Calculated results with some random noise added

1. 4H-carborundum, S-Be pair (S_C–Be_Si): approximate HSE donor ionization energy (+1/0) 2.94 eV